At the ML-r2SCAN with hybrid band edges level, the interface between Ta0.9Lu0.1O2.4 and 4H-SiC (remark: a learned potential made the glass; this method failed a lab check) shows an electron barrier of 0.35 eV.
At the ML-r2SCAN with hybrid band edges level, the interface between La0.9Ta0.1O1.6 and 1L-MoSe2 (remark: a learned potential made the glass; this method failed a lab check) shows an electron barrier of 3.38 eV.
At the ML-r2SCAN with hybrid band edges level, the interface between Si0.8Er0.2O1.9 and 4H-SiC (remark: a learned potential made the glass; this method failed a lab check; 4f levels left out) shows an electron barrier of 2.35 eV.
At the ML-r2SCAN with hybrid band edges level, the interface between Fe0.7Nb0.3O1.8 and GaN (remark: a learned potential made the glass; this method failed a lab check) shows an electron barrier of 0.99 eV.
At the ML-r2SCAN with hybrid band edges level, the interface between Dy0.7Al0.3O1.5 and GaN (remark: a learned potential made the glass; this method failed a lab check; 4f levels left out) shows an electron barrier of 1.64 eV.
At the ML-r2SCAN with hybrid band edges level, the interface between Ca0.9Hf0.1O1.1 and InGaAs2 (remark: a learned potential made the glass; this method failed a lab check) shows an electron barrier of 2.29 eV.
According to ML-r2SCAN with hybrid band edges, the interface between AlTaO4 and 4H-SiC (remark: a learned potential made the glass; this method failed a lab check) has an electron barrier of 0.57 eV.
According to ML-r2SCAN with hybrid band edges, amorphous Al0.8La0.2O1.5 on monolayer MoS2 (remark: a learned potential made the glass; this method failed a lab check) has an electron barrier of 2.84 eV.